ML-r2SCAN+U and HSE06 predicts that monoclinic Rb₃Fe₂F₉ [C2/c] has a reflectance below the gap of 0.038.